## C2H4CdCl2N4 (P21/c)
ML-r2SCAN+rVV10 results
E_coh (SOC): 4.15 eV per atom

## Pb₃Se₂S (#71)
ML-r2SCAN+rVV10 results
E_coh (SOC): 2.97 eV per atom

## Cr2GaCu2Si2Se7 (Cm)
ML-r²SCAN results
E_coh (SOC): 3.63 eV per atom

## Ga2Cu2PdPtPb2 (P1)
ML-r²SCAN results
E_coh (SOC): 3.45 eV per atom

## CuGe₃Te₄ (#44)
ML-r2SCAN+rVV10 results
E_coh (SOC): 3.10 eV per atom

## MgTa₂Cu₉ (#139)
ML-r²SCAN results
E_coh (SOC): 4.27 eV per atom

## CuTh₄Ge₅ (#123)
ML-r²SCAN results
E_coh (SOC): 5.22 eV per atom

## La₆Sc₂Zn₁₆Cu₁₃Si₃Sn₃ (#6)
ML-r²SCAN results
E_coh (SOC): 3.35 eV per atom

## Ba₂BAu₅ (#107)
ML-r2SCAN+rVV10 results
E_coh (SOC): 4.18 eV per atom

## Co12As2PtRh (Cmmm)
ML-r²SCAN results
E_coh (SOC): 4.48 eV per atom

## Ca2PdIr3Si4 (I4mm)
ML-r²SCAN results
E_coh (SOC): 5.52 eV per atom

## NaTl₄In₅Se₁₀ (#140)
ML-r2SCAN+rVV10 results
E_coh (SOC): 3.01 eV per atom

## Li2GeTe2Se (Cmc21)
ML-r2SCAN+rVV10 results
E_coh (SOC): 3.05 eV per atom

## In₃BW₄O₁₂ (#58)
ML-r²SCAN results
E_coh (SOC): 5.85 eV per atom

## Sc5As2Se4 (C2/m)
ML-r2SCAN+rVV10 results
E_coh (SOC): 5.26 eV per atom

## Al₄Au₂In₅ (#10)
ML-r²SCAN results
E_coh (SOC): 3.02 eV per atom